Machine-learning estimates for known or invented materials (not calculations):

When Nb$_2$Cr$_2$CuRhAu$_2$ (I$\bar{4}$m2) is calculated with ML-DFT-r2SCAN, the plasmonic quality factor −ε$_1$/ε$_2$ at 633 nm is 0.01. We ran ML-DFT-r2SCAN on YRuZn3 (Immm) and found that its plasmonic quality factor −ε$_1$/ε$_2$ at 633 nm is 0.29. We ran ML-DFT-r2SCAN on Ir2FeZn3 (P63/mmc) and found that its plasmonic quality factor −ε$_1$/ε$_2$ at 633 nm is 0.13. We ran ML-DFT-r2SCAN on V$_4$Ni$_3$OsAu$_2$ (I4/mmm) and found that its plasmonic quality factor −ε$_1$/ε$_2$ at 633 nm is 0.04. We ran ML-DFT-r2SCAN on Sc2ZnAl (Pmma) and found that its plasmonic quality factor −ε$_1$/ε$_2$ at 633 nm is 0.03. When Ca3Sr5 (Cmmm) is calculated with ML-DFT-r2SCAN, the plasmonic quality factor −ε$_1$/ε$_2$ at 633 nm is 2.21. When Zn$_6$Sn$_6$GeMo$_2$ (P$\bar{4}$2$_1$m) is calculated with ML-DFT-r2SCAN, the plasmonic quality factor −ε$_1$/ε$_2$ at 633 nm is 0.03. When Pd$_2$Pt$_5$B$_2$ (P$\bar{1}$) is calculated with ML-DFT-r2SCAN, the plasmonic quality factor −ε$_1$/ε$_2$ at 633 nm is 0.50. We ran ML-DFT-r2SCAN on Zr$_3$Ag$_2$Al$_7$ (R$\bar{3}$m) and found that its plasmonic quality factor −ε$_1$/ε$_2$ at 633 nm is 0.00. When Ba$_2$MgAu$_3$ (Fmmm) is calculated with ML-DFT-r2SCAN, the plasmonic quality factor −ε$_1$/ε$_2$ at 633 nm is 0.60. When Cu6Pt5Au9 (P4/mmm) is calculated with ML-DFT-r2SCAN, the plasmonic quality factor −ε$_1$/ε$_2$ at 633 nm is 0.63. When BaYAu$_2$ (Pmn2$_1$) is calculated with ML-DFT-r2SCAN, the plasmonic quality factor −ε$_1$/ε$_2$ at 633 nm is 0.47. When Te$_3$P$_4$Pb$_{24}$Se$_8$Br$_9$ (C2) is calculated with ML-r²SCAN+rVV10, the plasmonic quality factor −ε$_1$/ε$_2$ at 633 nm is 0.00. We ran ML-DFT-r2SCAN on LaNi5O2 (Immm) and found that its plasmonic quality factor −ε$_1$/ε$_2$ at 633 nm is 0.09. We ran ML-r²SCAN+rVV10 on Sc$_4$SnAl$_2$ (R$\bar{3}$m) and found that its plasmonic quality factor −ε$_1$/ε$_2$ at 633 nm is 0.07. When Hf$_4$TaC$_4$ (I4/m) is calculated with ML-r²SCAN+rVV10, the plasmonic quality factor −ε$_1$/ε$_2$ at 633 nm is 0.00. When Zr$_3$Al (Cmcm) is calculated with ML-DFT-r2SCAN, the plasmonic quality factor −ε$_1$/ε$_2$ at 633 nm is 0.06. We ran ML-DFT-r2SCAN on Ta$_8$AgMo$_6$Ru$_{10}$W$_5$ (P$\bar{3}$m1) and found that its plasmonic quality factor −ε$_1$/ε$_2$ at 633 nm is 0.00. When Ca$_3$La$_7$Ge$_2$PdPt$_2$ (C2/m) is calculated with ML-DFT-r2SCAN, the plasmonic quality factor −ε$_1$/ε$_2$ at 633 nm is 0.12. When CaCdPb (P-62m) is calculated with ML-DFT-r2SCAN, the plasmonic quality factor −ε$_1$/ε$_2$ at 633 nm is 0.07. We ran ML-DFT-r2SCAN on VCo3Ge2 (P4/mmm) and found that its plasmonic quality factor −ε$_1$/ε$_2$ at 633 nm is 0.01. When RhPt$_2$Zn$_5$ (I4/mmm) is calculated with ML-DFT-r2SCAN, the plasmonic quality factor −ε$_1$/ε$_2$ at 633 nm is 0.50. We ran ML-DFT-r2SCAN on Ti6ZnSe2 (P-62m) and found that its plasmonic quality factor −ε$_1$/ε$_2$ at 633 nm is 0.16. When Ta3Be3Ni16Ge5 (I4/mmm) is calculated with ML-DFT-r2SCAN, the plasmonic quality factor −ε$_1$/ε$_2$ at 633 nm is 0.11. We ran ML-DFT-r2SCAN on Sc$_2$SAu (I4/mmm) and found that its plasmonic quality factor −ε$_1$/ε$_2$ at 633 nm is 0.25. We ran ML-DFT-r2SCAN on Y8SiNi12Rh3 (P21) and found that its plasmonic quality factor −ε$_1$/ε$_2$ at 633 nm is 0.17. When Sc3Ni11 (Immm) is calculated with ML-DFT-r2SCAN, the plasmonic quality factor −ε$_1$/ε$_2$ at 633 nm is 0.30. When YCrAs (I41md) is calculated with ML-DFT-r2SCAN, the plasmonic quality factor −ε$_1$/ε$_2$ at 633 nm is 0.04. When Hg$_2$BiPd$_2$ (P4/mbm) is calculated with ML-DFT-r2SCAN, the plasmonic quality factor −ε$_1$/ε$_2$ at 633 nm is 0.33. When Zn4MgSb (P-1) is calculated with ML-DFT-r2SCAN, the plasmonic quality factor −ε$_1$/ε$_2$ at 633 nm is 0.43. When La2Zn2As3 (Cmcm) is calculated with ML-DFT-r2SCAN, the plasmonic quality factor −ε$_1$/ε$_2$ at 633 nm is 0.02. When SrBaPd$_4$Zn$_2$ (P$\bar{6}$m2) is calculated with ML-DFT-r2SCAN, the plasmonic quality factor −ε$_1$/ε$_2$ at 633 nm is 0.33.